Surrogate-model predictions

Task: estimate the estimated HSE06 result for the Sb-on-Si substitution as a nearest neighbour of the Ga-on-Si substitution in α-quartz SiO2 (remark: shallow levels aren't counted).
Answer: position of the +1/0 level above the VBM 0.58 eV

Q: What does ML-HSE06 give for a complex of zirconium in place of one aluminum atom and an extra, interstitial copper atom in α-Al2O3?
A: The binding energy (positive if they attract) (Zr_Al(-1) + Cu_i(+1) → Zr_Al–Cu_i(0)) is 1.8 eV.

Q: What does ML-estimated r2SCAN give for the As_O–V_O complex, q = +1 in wurtzite BeO?
A: The migration barrier is 3.02 eV.

Task: estimate the ML-HSE06 result for a nearest-neighbor pair of selenium substituting for phosphorus and barium substituting for indium in zinc-blende InP [F-43m].
Answer: Fermi-level-dependent binding energy at the conduction band's bottom 0.54 eV

Q: What does surrogate HSE06 give for Cu at an interstitial site directly beside an extra Mn atom between lattice sites in monoclinic HfO2 [P21/c]?
A: The complex binding energy, Cu_i(+1) + Mn_i(0) → Cu_i–Mn_i(+1) is 0.47 eV.

Task: estimate the surrogate HSE06 result for a nearest-neighbor pair of molybdenum on the gallium site and cadmium in place of one gallium atom in wurtzite GaN.
Answer: binding energy (Fermi level at the conduction band's bottom) 0.16 eV

Task: estimate the ML-HSE06 result for the Al_Ga-Si_Ga complex in zinc-blende GaSb [F-43m].
Answer: neutral complex dissociation energy 0 eV

Q: What does estimated r2SCAN give for migration of interstitial I in Si3N4 [P63/m] (β-phase, charge -1)?
A: The energy barrier for diffusion (excluding formation) is 0.1 eV.

Task: estimate the ML-estimated HSE06 result for the 1NN complex of La occupying one Al site with Zn on the Al sublattice in 2H-AlN (remark: shallow levels aren't counted).
Answer: transition level above valence band (0/-1) 1.31 eV

Task: estimate the ML-estimated HSE06 result for Pt in interstitial configuration in the +4 charge state in crystalline InGaZnO4, with Ga and Zn ordered in rows.
Answer: migration barrier 1.99 eV

Q: What does ML-predicted r2SCAN give for the Nb_C–V_C complex in the 0 charge state in SiC [F-43m] (3C)?
A: The diffusion barrier is 5.81 eV.

Q: What does ML-HSE06 give for the 1NN complex of interstitial Li with a single Cl interstitial in Si-I?
A: The pair binding energy (Cl_i(+1) + Li_i(+1) → Cl_i–Li_i(+2)) is -0.04 eV.

Task: estimate the estimated HSE06 result for a complex of a F atom occupying an O site and substitutional Sr on the Ga sublattice in β-Ga2O3 [C2/m].
Answer: binding energy (positive if they attract) (F_O(+1) + Sr_Ga(0) → F_O–Sr_Ga(+1)) 0.63 eV

Q: What does ML-predicted HSE06 give for the Zn_In-V_In pair in bixbyite In2O3?
A: The binding energy for Zn_In(+1) + v_In(+1) → Zn_In–v_In(+2) is 1.36 eV.

Task: estimate the ML-HSE06 result for interstitial H next to interstitial N in rhombohedral LaAlO3 (remark: shallow levels aren't counted).
Answer: energy of the 0/-2 transition below the conduction band bottom 0.63 eV

Task: estimate the estimated HSE06 result for an I_O substitution next to the O vacancy in A-La2O3 (remark: shallow levels aren't counted).
Answer: transition level above valence band (+3/+2) 3.85 eV